# Surrogate-model predictions for materials that may not exist

Calculations on cubic AlZr4S8 (space group F-43m) with ML-DFT-r2SCAN yield a shear modulus of 33 GPa. With ML-DFT-r2SCAN, we obtain for monoclinic Ba4Mg6Ga10Cu3Ni6 (space group P2/c) a shear modulus of 31 GPa. Calculations on Tb3ScFe8Si4C4 (space group C2/c) with ML-DFT-r2SCAN yield a shear modulus of 88 GPa. With ML-DFT-PBEsol, we obtain for hexagonal Ta7C6Te (space group P6_322) a shear modulus of 160 GPa.